Estimates for ideal, clean interfaces

Compound & Method & Remark & W_sep [J/m²] \\
\hline
I4/mmm HfH2(112) on Pm-3m SrMg(100) & surrogate r²SCAN+rVV10 & - & 1.94 \\
GaGeTe(0001) (R-3m)/AgAlSe₂(101) (I-42d) stack & surrogate r²SCAN+rVV10 & - & 0.22 \\
VN(100) (Fm-3m)/ZrSi₂(001) (Cmcm) stack & surrogate r²SCAN+rVV10 & - & 1.77 \\
Cu₃Sn(100) (Pmmn)/GeSe(100) (Pnma) stack & surrogate r²SCAN+rVV10 & this method failed a lab check: work of separation & 0.69 \\
Sb₂Te(0001) (P-3m1)/ScB₂(0001) (P6/mmm) stack & surrogate r²SCAN+rVV10 & - & 1.87 \\
Rb₂O(111) (Fm-3m)/Na₂Se(111) (Fm-3m) stack & surrogate r²SCAN+rVV10 & - & 0.7 \\
YGa₂(10-11) (P6/mmm)/Ti₅Te₄(100) (I4/m) stack & surrogate r²SCAN+rVV10 & - & 0.74 \\
MoGe₂(101) (Pnma)/TaN(10-11) (P-62m) stack & surrogate r²SCAN+rVV10 & - & 2.78 \\
SiO₂(001) (P4₁2₁2)/GdVO₄(110) (I4₁/amd) stack & surrogate r²SCAN+rVV10 & - & 2.05 \\
Nb₃Pt(111) (Pm-3n)/CaAgAs(10-10) (P-62m) stack & surrogate r²SCAN+rVV10 & this method failed a lab check: work of separation & 2.98 \\
B-terminated MgB₂(10−14) (aluminium diboride structure)/Ag(111) interface & surrogate r²SCAN+rVV10 & this method has passed no lab check, and failed one on pairs that react & 1.77 \\
P6/mmm LaCu2(0001) on Fm-3m CeO2(111) & surrogate r²SCAN+rVV10 & this method failed a lab check: work of separation & 2.02 \\